compound & method & remark & Young's modulus [GPa] \\
\hline
non-crystalline Al25In14S61 (at.%) & ML-r²SCAN+rVV10 & a learned potential made the glass & 47.3 \\
non-crystalline SnO2–WO3–GeO2 (59 mol% SnO2, 25 mol% WO3, 16 mol% GeO2) & ML-r²SCAN+rVV10 & a learned potential made the glass & 84 \\
amorphous Ta40Hf38Si22 oxide & ML-r²SCAN+rVV10 & a learned potential made the glass & 96 \\
amorphous Ta34Ti33La21K12 oxide & ML-r²SCAN+rVV10 & a learned potential made the glass & 82 \\
non-crystalline Si11As21Te41S27 (at.%) & ML-r²SCAN+rVV10 & a learned potential made the glass & 16.8 \\
a-Zn54Ti23Nb12Co11 (at.%) & ML-DFT (r2SCAN) & a learned potential made the glass; the modulus is about 15% above a fully relaxed glass's & 104 \\
amorphous Ca40B35Si25 oxynitride with 31% N & ML-r²SCAN+rVV10 & a learned potential made the glass & 76 \\
non-crystalline Al23B59P18 (at.%) & ML-DFT (r2SCAN) & a learned potential made the glass; the modulus is about 15% above a fully relaxed glass's & 148 \\
amorphous Sn78Al12Ge10 oxide & ML-r²SCAN+rVV10 & a learned potential made the glass & 127 \\
non-crystalline Ga30Ge35Te25Se10 (at.%) & ML-r²SCAN+rVV10 & a learned potential made the glass & 51.5 \\
a-Fe35Co29B36 (at.%) & ML-DFT (r2SCAN) & a learned potential made the glass; the modulus is about 15% above a fully relaxed glass's & 216 \\
non-crystalline Zr4B96 (at.%, 2.289 g/cm3) & ML-r²SCAN+rVV10 & a learned potential made the glass & 300 \\
amorphous Si6Se82S12 & ML-r²SCAN+rVV10 & a learned potential made the glass & 11.2 \\
amorphous Co32La29Si26Al13 oxide & ML-r²SCAN+rVV10 & a learned potential made the glass & 81 \\
non-crystalline B2O3–GeO2–SiO2 (33.3 mol% B2O3, 54.7 mol% GeO2, 12 mol% SiO2) & ML-r²SCAN+rVV10 & a learned potential made the glass & 35.0 \\
amorphous Si61B25Ca14 oxide & ML-r²SCAN+rVV10 & a learned potential made the glass & 55 \\